All values below are estimates from a machine-learned model of what the named method would give, not calculations or measurements. Some random noise has been added.

Property: bulk-to-interface segregation energy; system: an interface between HfGe2 and Si(110) containing the Cr interstitial (remark: an idealized interface); ML-estimated r2SCAN value: -1.46 eV.
As for an extra Cu atom between lattice sites located at the Si(110)/Ta5B6 (relaxed from COD 1511648) boundary (remark: an idealized interface), the bulk-to-interface transfer energy (dopant energy at the best interface site minus that in the semiconductor) with ML-estimated r2SCAN comes out at -1.5 eV.
The ML-estimated r2SCAN functional places the segregation energy (negative when the best interface site is more stable than a site inside the semiconductor) for the B-on-Si substitution placed at the Co (hcp)-on-Si(001) interface (remark: an idealized interface) at -1.6 eV.
Method: ML-estimated r2SCAN; property: segregation energy (best interface site versus semiconductor bulk, negative values favour pile-up); structure: substitutional Be sitting between the Zr2Si film and the Si(111) surface (remark: an idealized interface); value: -1.70 eV.
For reference, the ML-estimated r2SCAN best-site segregation energy for the Ag_i defect at the interface that Si(001) forms with amorphous Si0.9Ge0.1O2 (remark: an idealized interface; a learned potential made the glass) is -2.5 eV.
For Be substituting for Si at the junction of ErSi and SiGe(001) (remark: an idealized interface), the interfacial segregation energy (energy at the preferred interface site, taking the semiconductor interior as zero) at the ML-estimated r2SCAN level of theory is -1.4 eV.
If ML-estimated r2SCAN is used for a substitutional Ga atom at the Mo3Si/Ge(111) interface (remark: an idealized interface), the resulting segregation energy (final minus initial energy as the dopant leaves the semiconductor interior for the best interface site) is about -0.8 eV.
For the interfacial dopant segregation energy for Te on a host lattice site at the plane of contact between NiSi2 and Ge(001) (remark: an idealized interface), the ML-estimated r2SCAN value is about -2.3 eV.
The entry for Fe at an interstitial site at the plane of contact between Sc2Sb and SiGe(001) (remark: an idealized interface) records the ML-estimated r2SCAN segregation energy (final minus initial energy as the dopant leaves the semiconductor interior for the best interface site) as -2.8 eV.
If you need the dopant segregation energy (best interface site relative to the semiconductor interior, negative if the interface is preferred) for VN on Si(110) with a single B interstitial at the interface (remark: an idealized interface), ML-estimated r2SCAN gives -3.3 eV.
The value we adopt for the ML-estimated r2SCAN dopant segregation energy of an interstitial Cl atom at the interface that SiGe(110) forms with Y2Au (remark: an idealized interface) is -3.5 eV.
For the interfacial segregation energy (energy at the preferred interface site, taking the semiconductor interior as zero) of B at a site normally held by Si at the interface of Si(110) with an overlayer of LaIr2 (remark: an idealized interface), ML-estimated r2SCAN yields about -0.6 eV.
The ML-estimated r2SCAN number for the segregation energy (final minus initial energy as the dopant leaves the semiconductor interior for the best interface site) of the B_Si substitutional defect at the interface between NiSi2 and Si(110) (remark: an idealized interface) is -1.1 eV.
